Learned estimates of DFT results for possibly hypothetical materials (not first-principles results).

ML-HSE06 run on BiVO4 (I4_1/amd), nitrogen atom occupying an oxygen lattice site (remark: further charges may be stable) finished: donor level (1+/0) above Ev = 0.75 eV
ML-HSE06 run on Ca7LaHg2Sb3As4 (P2/m), manganese atom occupying an antimony lattice site (remark: further charges may be stable) finished: donor level (1+/0) above Ev = 0.01 eV
ML-DD-RSH-CAM run on Ca2ScSbO6 (P1), native calcium interstitial (remark: further charges may be stable) finished: donor level (1+/0) above Ev = 5.60 eV
ML-DD-RSH-CAM run on W2SO7 (Pmn2_1), tantalum atom occupying a tungsten lattice site (remark: further charges may be stable) finished: donor level (1+/0) above Ev = 1.28 eV
ML-r²SCAN+rVV10 with HSE06 band edges run on ordered Mg0.75Zn0.25Te (P-43m), titanium atom occupying a magnesium lattice site (remark: further charges may be stable) finished: donor level (1+/0) above Ev = 1.24 eV
ML-HSE06 run on Be4Ga2SeS6 (P-1), nitrogen atom occupying a sulfur lattice site (remark: further charges may be stable) finished: donor level (1+/0) above Ev = 0.19 eV
ML-r²SCAN with HSE06 band edges run on Y4CdSi2S7 (Cc), cadmium on the yttrium site (remark: further charges may be stable) finished: donor level (1+/0) above Ev = 0.23 eV
ML-HSE06 run on MgZrN2 (I4_1/amd), sulfur atom occupying a nitrogen lattice site (remark: further charges may be stable) finished: donor level (1+/0) above Ev = 1.59 eV
ML-r²SCAN+rVV10 with HSE06 band edges run on MgCdS2 (Cm), S on Cd's site (remark: further charges may be stable) finished: donor level (1+/0) above Ev = 0.94 eV
ML-HSE06 run on SrMg2S3 (P-3m1), Ni on Mg's site (remark: further charges may be stable) finished: donor level (1+/0) above Ev = 0.21 eV
ML-HSE06 run on CaCu2S2 (P-3m1), cobalt atom occupying a copper lattice site (remark: further charges may be stable) finished: donor level (1+/0) above Ev = 0.85 eV
ML-HSE06 run on LiSn7Br7F8 (P2_13), oxygen atom occupying a fluorine lattice site (remark: further charges may be stable) finished: donor level (1+/0) above Ev = 0.80 eV
ML-HSE06 run on Mg2Sb2O7 (P6_3mc), aluminum atom occupying a magnesium lattice site (remark: further charges may be stable) finished: donor level (1+/0) above Ev = 3.62 eV
ML-r²SCAN+rVV10 with HSE06 band edges run on SrCu2SiSe4 (C2), iron atom occupying a silicon lattice site (remark: further charges may be stable) finished: donor level (1+/0) above Ev = 0.03 eV
ML-HSE06 run on Sr2GaGeN (P2_1/m), gadolinium atom occupying a strontium lattice site (remark: further charges may be stable; 4f levels left out) finished: donor level (1+/0) above Ev = 0.45 eV
ML-r²SCAN with HSE06 band edges run on LaCoO3 (Pnma), vanadium atom occupying a cobalt lattice site (remark: further charges may be stable) finished: donor level (1+/0) above Ev = 2.16 eV
ML-HSE06 run on AgScP2S6 (P-31c), arsenic atom occupying a sulfur lattice site (remark: further charges may be stable) finished: donor level (1+/0) above Ev = 0.55 eV
ML-HSE06 run on PuZn3As3 (R-3), silicon atom occupying a plutonium lattice site (remark: further charges may be stable) finished: donor level (1+/0) above Ev = 0.29 eV
ML-DD-RSH-CAM run on MgSe2O5 (Pbcn), carbon atom occupying an oxygen lattice site (remark: further charges may be stable) finished: donor level (1+/0) above Ev = 3.07 eV
ML-r²SCAN+rVV10 with HSE06 band edges run on BiIn3S4 (Cc), zirconium atom occupying an indium lattice site (remark: further charges may be stable) finished: donor level (1+/0) above Ev = 1.15 eV
ML-DD-RSH-CAM run on CsCuVO4 (Pna2_1), cadmium atom occupying a vanadium lattice site (remark: further charges may be stable) finished: donor level (1+/0) above Ev = 2.33 eV
ML-HSE06 run on Sc2O2S (P6_3/mmc), native oxygen interstitial (remark: further charges may be stable) finished: donor level (1+/0) above Ev = 0.05 eV
ML-r²SCAN with HSE06 band edges run on Ca2SiO4 (I4/mmm), lithium atom occupying a calcium lattice site (remark: further charges may be stable) finished: donor level (1+/0) above Ev = 0.55 eV
ML-HSE06 run on SiAs2 (Pbam), oxygen atom occupying an arsenic lattice site (remark: further charges may be stable) finished: donor level (1+/0) above Ev = 0.44 eV
ML-HSE06 run on Cu2CdSnSe3S (Cm), Dy on Cd's site (remark: further charges may be stable; 4f levels left out) finished: donor level (1+/0) above Ev = 0.73 eV
ML-r²SCAN+rVV10 with HSE06 band edges run on VOF3 (P21/c), interstitial Cu (remark: further charges may be stable) finished: donor level (1+/0) above Ev = 4.15 eV
ML-r²SCAN+rVV10 with HSE06 band edges run on KDySe2 (R-3m), barium atom occupying a potassium lattice site (remark: further charges may be stable; 4f levels left out) finished: donor level (1+/0) above Ev = 2.66 eV
ML-r²SCAN with HSE06 band edges run on Sc2O3 (Ia-3), calcium atom occupying a scandium lattice site (remark: further charges may be stable) finished: donor level (1+/0) above Ev = 0.47 eV
ML-DD-RSH-CAM run on ordered Ga0.2Al0.8Sb (Imm2), silicon atom occupying an aluminum lattice site (remark: further charges may be stable) finished: donor level (1+/0) above Ev = 1.52 eV
ML-HSE06 run on InP (F-43m), cerium atom occupying an indium lattice site (remark: further charges may be stable) finished: donor level (1+/0) above Ev = 0.29 eV
ML-r²SCAN with HSE06 band edges run on Mg2SbPN4 (Pmn2_1), native antimony interstitial (remark: further charges may be stable) finished: donor level (1+/0) above Ev = 1.81 eV
ML-HSE06 run on ordered AgAlTe1.5S0.5 (C2), magnesium atom occupying an aluminum lattice site (remark: further charges may be stable) finished: donor level (1+/0) above Ev = 0.01 eV